Machine-learning estimates, not calculations

Calculations on a complex of interstitial silicon and magnesium at the silicon position in low quartz (SiO2) with surrogate HSE06 yield a binding energy Eb (energy released on pairing) for neutral defects of 8.43 eV.
Calculations on a complex of a chromium interstitial defect and a carbon interstitial defect in rutile GeO2 with estimated HSE06 yield a binding energy Eb (energy released on pairing) for (C_{i}-Cr_{i})⁺⁷ from C_{i}⁺⁴ + Cr_{i}⁺³ of -2.86 eV.
Calculations on a complex of germanium at the zinc position and fluorine at the oxygen position in B4 ZnO with estimated HSE06 yield a binding energy Eb (energy released on pairing) for (F_{O}-Ge_{Zn})⁺¹ from F_{O}⁺¹ + Ge_{Zn}⁰ of 0.48 eV.
Calculations on a complex of yttrium at the zirconium position and sulfur at the oxygen position in zircon-type ZrSiO4 with surrogate HSE06 yield a binding energy Eb (energy released on pairing) for (S_{O}-Y_{Zr})⁻¹ from S_{O}⁰ + Y_{Zr}⁻¹ of 0.06 eV.
Calculations on Nb on Ga's site next to P on In's site in InGaZnO4 in P2/m (an ordered alloy) with ML-predicted HSE06 yield a binding energy Eb (energy released on pairing) for (Nb_{Ga}-P_{In})⁺² from Nb_{Ga}⁺² + P_{In}⁰ of 0.44 eV.
With ML-estimated HSE06, we obtain for interstitial H next to interstitial Mn in bixbyite In2O3 in Ia-3 a binding energy Eb (energy released on pairing) for (H_{i}-Mn_{i})⁺² from H_{i}⁺¹ + Mn_{i}⁺¹ of -0.04 eV.
Calculations on Si on Ca's site next to interstitial H in CaF2 in Fm-3m with surrogate HSE06 yield a binding energy Eb (energy released on pairing) for (Si_{Ca}-H_{i})⁺¹ from Si_{Ca}⁺² + H_{i}⁻¹ of 3.9 eV.
With estimated HSE06, we obtain for a complex of a nitrogen interstitial defect and a hydrogen interstitial defect in α-Al2O3 a binding energy Eb (energy released on pairing) for (H_{i}-N_{i})⁰ from H_{i}⁺¹ + N_{i}⁻¹ of 2.08 eV.